Estimated by a model fitted to DFT

ML-hybrid DFT (HSE06) predicts that substitutional In on the Al site next to substitutional Ti on the Al site in α-Al$_{2}$O$_{3}$ in R$\bar{3}$c, rhombohedral has a pair binding energy for Fermi level at the valence band maximum (positive means attraction) of -0.14 eV.

estimated hybrid DFT (HSE06) gives Sn on In's site next to interstitial Fe in bixbyite In2O3 in Ia-3 a pair binding energy for Fermi level at the conduction band minimum (positive means attraction) of -0.02 eV.

ML-estimated hybrid DFT (HSE06) predicts that substitutional B on the Ga site next to substitutional W on the Zn site in InGaZnO$_{4}$ in P2/m, monoclinic (ordered alloy) has a pair binding energy for Fermi level at the conduction band minimum (positive means attraction) of 0.24 eV.

ML-hybrid DFT (HSE06) predicts that substitutional Al on the Hf site next to a Hf-site vacancy in monoclinic HfO$_{2}$ has a pair binding energy for ($\mathrm{Al_{Hf}}$-$\mathrm{V_{Hf}}$)[5-] formed from $\mathrm{Al_{Hf}}$[-] + $\mathrm{V_{Hf}}$[4-] (positive means attraction) of -0.01 eV.

ML-predicted hybrid DFT (HSE06) predicts that Ga on Si's site next to interstitial Cu in 4H-SiC in P63mc has a pair binding energy for neutral pair from neutral constituents (positive means attraction) of 3.3 eV.

estimated hybrid DFT (HSE06) predicts that substitutional Be on the Ga site next to substitutional Hf on the Ga site in alpha-GaN has a pair binding energy for ($\mathrm{Be_{Ga}}$-$\mathrm{Hf_{Ga}}$)[0] formed from $\mathrm{Be_{Ga}}$[-] + $\mathrm{Hf_{Ga}}$[+] (positive means attraction) of 0.59 eV.

estimated hybrid DFT (HSE06) gives substitutional Zn on the Ga site next to a N interstitial in zinc-blende GaAs a pair binding energy for ($\mathrm{Zn_{Ga}}$-$\mathrm{N_{i}}$)[2-] formed from $\mathrm{Zn_{Ga}}$[-] + $\mathrm{N_{i}}$[-] (positive means attraction) of -0.29 eV.

surrogate hybrid DFT (HSE06) predicts that a Na interstitial next to a Na interstitial in α-quartz SiO$_{2}$ in P3$_{2}$21, trigonal has a pair binding energy for Fermi level at the valence band maximum (positive means attraction) of -1.08 eV.